Machine-learned estimates follow: all values approximate what the named method would give, and none is a calculation or measurement. Some random noise has been added.

The ML-DFT-r2SCAN value of the relaxed separation work (lower of the values for leaving the impurity on the film or on the substrate) for the Ru (0001)/SrF2 (110) junction incorporating 12.8 atoms of C per square nanometre (remark: not checked against measurements) is about 0.19 J m⁻².
For Ta (110) bonded to baddeleyite-structured HfO2 (001) with Cl at a dose of 1.4e15 cm^-2 in between (remark: not checked against measurements), the relaxed work of separation expected from ML-DFT-r2SCAN is 0.3 J m⁻².
In the case of Au (111)/NiSi2 (110) with 1.3e15 H atoms per square centimetre between film and substrate (remark: this method has passed no lab check, and failed one on pairs that react), the relaxed work of adhesion from ML-r2SCAN+rVV10 is 0.64 J m⁻².
At the ML-r2SCAN+rVV10 level, the relaxed adhesion energy (work per area to split the interface, minimized over which surface keeps the impurity) for Pt (001) on BiOCl (001) with F at a dose of 6.6e14 cm^-2 where the two meet (remark: this method failed a lab check: a work of adhesion's change between two substrates) is 0.5 J m⁻².
